About these data: all values are estimated by a machine-learned model of the named method and are neither calculated nor measured. Some random noise has been added.

What does ML-estimated r2SCAN give for the work of adhesion (energy per area to part the interface into relaxed surfaces, leaving the impurity where the energy is lower) of W2B(101) (CuAl2 structure) coated with Sr(111), with O impurities at 1.1e15 cm⁻² at the boundary (remark: not checked against measurements)? about 1.31 J/m2.
For Cu(001) bonded to Sb2O3(100) (valentinite structure) with B at a coverage of 0.43 ML in between (remark: not checked against measurements), ML-estimated r2SCAN gives the work of separation (relaxed separated slabs minus the joined interface, per unit area, with the impurity on its preferred side) as 0.8 J/m2.
This section concerns interstitial Mn at the EuSi2/Si(001) interface (remark: an idealized interface), whose segregation energy in ML-estimated r2SCAN is -2.5 eV.
In the case of the Be(0001)/Ti-ended TiB2(0001) (aluminium diboride structure) junction incorporating 4.7 B atoms per square nanometre (remark: this method has passed no lab check, and failed one on pairs that react), the interfacial work of separation from ML-estimated r2SCAN+rVV10 is about 4.3 J/m2.
For the pairwise binding energy for one Zr atom in place of a host Ge atom as a nearest neighbour of substitutional Au in germanium (remark: all defects neutral), the ML-estimated HSE06 value is 0.88 eV.
For reference, the ML-estimated HSE06 binding energy for the Zr_Ge substitutional defect next to Cd substituting for Ge in SiGe, ordered as zinc blende (the real alloy is random) (remark: all defects neutral) is 0.93 eV.
This section concerns the Bi(0001)/Sc-ended ScB2(0001) (aluminium diboride structure) interface after the addition of 1.57 ML of O (remark: not checked against measurements), whose separation energy per unit area (after relaxation, impurity kept on the side that minimizes the energy) in ML-estimated r2SCAN is 0.15 J/m2.
ML-estimated r2SCAN predicts the segregation energy for the amorphous Hf0.7Ga0.3O1.85/SiGe3(001) heterointerface hosting the Ag_i defect (remark: an idealized interface; a learned potential made the glass) to be -1.5 eV.
The ML-estimated r2SCAN data give the best-site segregation energy for a single Te atom replacing Si at the amorphous Ga2O3/Si3Ge(001) interface (remark: an idealized interface; a learned potential made the glass) as -1.2 eV.
